Estimates, from a fitted model

Columns: ML-estimated highest phonon frequency [cm⁻¹]; ML-estimated energy of formation [eV/atom]
CoNiO<sub>6</sub>ScTa: 783 -2.6
Tl4Cl6: 200 -1.0
SeS<sub>2</sub>: 430 0.00
CeTeAs: 205 -1.4
Ca2NaClO6: 980 -1.8
La<sub>0.9</sub>In<sub>0.1</sub>TaO<sub>4</sub>: 860 -3.4
In<sub>3</sub>AlO<sub>6</sub>: 700 -2.3
MnCo<sub>3</sub>Sb<sub>2</sub>O<sub>9</sub>: 726 -1.6
Rb<sub>4</sub>IrTiO<sub>6</sub>: 770 -2.0
LiBr<sub>0.3</sub>Cl<sub>0.7</sub>: 228 -2.0
Gd4N7: 984 -1.2
Sm0.5Gd1.5OS2: 473 -2.9
PrCoTeP (space group P4/nmm, No. 129): 328 -1.1
LiErSi<sub>2</sub>: 457 -0.56
KAg(CSb)2: 1254 0.38
Li2PtBr6: 301 -1.0
Zn<sub>2</sub>Al<sub>0.75</sub>Fe<sub>3</sub>Rh<sub>0.25</sub>O<sub>8</sub>: 700 -2.0
Rb6Pd3C8: 2164 0.05
Eu<sub>2</sub>V<sub>2</sub>SiO<sub>9</sub>: 933 -3.1
EuSiO<sub>3</sub>: 887 -3.4
LiAlH<sub>4</sub>C<sub>3</sub>O<sub>7</sub>: 2801 -1.5
Ti3Ag14Te6P2Se12: 380 -0.37
YScS3: 358 -2.3
huntite-type SmGa<sub>3</sub>B<sub>4</sub>O<sub>12</sub>: 1348 -2.7
Ge<sub>3</sub>Te<sub>2</sub>As<sub>6</sub>O<sub>24</sub>: 954 -1.4
SmAlTe<sub>3</sub> (space group Pnma, No. 62): 303 -1.1
Sr<sub>2</sub>CdAs<sub>4</sub>Au<sub>2</sub>F<sub>32</sub>: 785 -2.3
MgBi<sub>2</sub>S<sub>4</sub>: 325 -0.67
Rb<sub>2</sub>PtN<sub>2</sub>: 1079 -0.21
CeOF: 425 -4.1
Ag<sub>2</sub>FeGeO<sub>4</sub>: 745 -1.2
Zn<sub>0.87</sub>Fe<sub>0.13</sub>Se: 244 -0.79